Estimated by a model fitted to DFT

Q: What does ML-predicted r²SCAN+rVV10 give for Fm-3m TaN(100) deposited on R-3m RbNdSe2(0001) (remark: this method failed a lab check: work of separation)?
A: The ideal work of separation (W_sep) is 0.27 J/m2.

Q: What does ML-predicted r²SCAN+rVV10 give for Pbca HfO2(010) deposited on Fm-3m ZrO2(110)?
A: The ideal work of separation (W_sep) is 2.26 J/m2.

Task: estimate the ML-predicted r²SCAN+rVV10 result for Pm-3m HoRh(110) deposited on Fddd Ag2SO4(011) (remark: this method failed a lab check: work of separation).
Answer: ideal work of separation (W_sep) 2.54 J/m2

Q: What does ML-predicted r²SCAN+rVV10 give for Fm-3m Ni(100) deposited on R-3m Bi(01-12)?
A: The ideal work of separation (W_sep) is 2.38 J/m2.

Task: estimate the ML-predicted r²SCAN+rVV10 result for Pm-3m ScPt3(110) deposited on Fm-3m Rh(100).
Answer: ideal work of separation (W_sep) 4.66 J/m2

Task: estimate the ML-predicted r²SCAN+rVV10 result for I4/mmm In(001) deposited on F-43m YPtSb(100) (remark: this method failed a lab check: work of separation).
Answer: ideal work of separation (W_sep) 1.6 J/m2

Task: estimate the ML-predicted r²SCAN+rVV10 result for P4mm PbTiO3(100) deposited on Fm-3m CaO(100).
Answer: ideal work of separation (W_sep) 1.08 J/m2

Task: estimate the ML-predicted r²SCAN+rVV10 result for Pm-3m Sc3InN(100) deposited on Ia-3 Sc2O3(100) (remark: this method failed a lab check: work of separation).
Answer: ideal work of separation (W_sep) 1.65 J/m2

Task: estimate the ML-predicted r²SCAN+rVV10 result for Pt3Sn(111) on NiSi2(111) (fluorite structure) (remark: this method has passed no lab check, and failed one on pairs that react).
Answer: separation work 3.08 J/m2

Q: What does ML-predicted r²SCAN+rVV10 give for Pm-3m Ni3Si(111) on P63/mmc BaAgSb(0001) (remark: this method failed a lab check: work of separation)?
A: The ideal work of separation (W_sep) is 0.92 J/m2.

Task: estimate the ML-predicted r²SCAN+rVV10 result for I-4 Cu2ZnSnS4(100) deposited on Fm-3m Ar(100).
Answer: ideal work of separation (W_sep) 0.15 J/m2

Q: What does ML-predicted r²SCAN+rVV10 give for F-43m AlSb(111)B deposited on P3121 AlPO4(0001)?
A: The ideal work of separation (W_sep) is 0.75 J/m2.

Q: What does ML-predicted r²SCAN+rVV10 give for Pmmn CrSBr(001) deposited on Fm-3m Cs2SnCl6(110)?
A: The ideal work of separation (W_sep) is 0.14 J/m2.

Task: estimate the ML-predicted r²SCAN+rVV10 result for I4/mcm Ta2Si(112) deposited on Cmce Ga(100).
Answer: ideal work of separation (W_sep) 3.12 J/m2

Task: estimate the ML-predicted r²SCAN+rVV10 result for Fm-3m Rh(110) deposited on F-43m GaP(111)B (remark: this method failed a lab check: work of separation).
Answer: ideal work of separation (W_sep) 3.81 J/m2

Task: estimate the ML-predicted r²SCAN+rVV10 result for P4/nmm ZrSiSe(001) deposited on Pm-3m LaMg(110).
Answer: ideal work of separation (W_sep) 1.42 J/m2

Task: estimate the ML-predicted r²SCAN+rVV10 result for R3m NiS(02-21) deposited on P41212 SiO2(001) (remark: this method failed a lab check: work of separation).
Answer: ideal work of separation (W_sep) 1.03 J/m2

Task: estimate the ML-predicted r²SCAN+rVV10 result for P-3m1 SrMg2As2(0001) deposited on R-3 MgTiO3(0001).
Answer: ideal work of separation (W_sep) 1.2 J/m2

Task: estimate the ML-predicted r²SCAN+rVV10 result for P63/mmc Co(0001) deposited on I4/m Nb21S8(100).
Answer: ideal work of separation (W_sep) 3.64 J/m2

Task: estimate the ML-predicted r²SCAN+rVV10 result for Pna21 BeSiN2(010) on Fm-3m TmN(100).
Answer: ideal work of separation (W_sep) 2.82 J/m2

Q: What does ML-predicted r²SCAN+rVV10 give for Pm-3m YZn(100) deposited on Immm V3B4(112)?
A: The ideal work of separation (W_sep) is 3.15 J/m2.

Q: What does ML-predicted r²SCAN+rVV10 give for I41md NbAs(001) deposited on P212121 GeF2(100) (remark: this method failed a lab check: work of separation)?
A: The ideal work of separation (W_sep) is 2.2 J/m2.

Q: What does ML-predicted r²SCAN+rVV10 give for P4/nmm BiOCl(001) deposited on Pm-3m ScF3(110)?
A: The ideal work of separation (W_sep) is 0.32 J/m2.

Q: What does ML-predicted r²SCAN+rVV10 give for the Ta-terminated TaN(10−12) (tungsten carbide type)/Y(0001) interface (remark: this method has passed no lab check, and failed one on pairs that react)?
A: The separation work is 2.81 J/m2.

Q: What does ML-predicted r²SCAN+rVV10 give for Fm-3m TaC(100) deposited on R-3m MgCN2(01-12) (remark: this method failed a lab check: work of separation)?
A: The ideal work of separation (W_sep) is 1.1 J/m2.

Q: What does ML-predicted r²SCAN+rVV10 give for Pm-3m SmRh(111) on P63/mmc Cd(0001)?
A: The ideal work of separation (W_sep) is 2.13 J/m2.

Task: estimate the ML-predicted r²SCAN+rVV10 result for Pm-3m ScRh3(110) on Fm-3m Pb(110).
Answer: ideal work of separation (W_sep) 2.87 J/m2

Q: What does ML-predicted r²SCAN+rVV10 give for P-3m1 TiTe2(0001) deposited on P63/mmc PtSb(10-10)?
A: The ideal work of separation (W_sep) is 0.39 J/m2.

Task: estimate the ML-predicted r²SCAN+rVV10 result for R-3m Ba3P2O8(0001) deposited on P-4m2 Ga2AsP(100) [zincblende (110)].
Answer: ideal work of separation (W_sep) 0.34 J/m2

Task: estimate the ML-predicted r²SCAN+rVV10 result for I4/mmm WSi2(101) on P6422 TaSi2(10-10).
Answer: ideal work of separation (W_sep) 3.45 J/m2

Q: What does ML-predicted r²SCAN+rVV10 give for F-43m GaSb(100) deposited on F-43m CuI(100)?
A: The ideal work of separation (W_sep) is 0.77 J/m2.

Q: What does ML-predicted r²SCAN+rVV10 give for the B-terminated aluminium diboride-type MgB2(10−14)/Pt(001) interface (remark: this method has passed no lab check, and failed one on pairs that react)?
A: The separation work is 4.3 J/m2.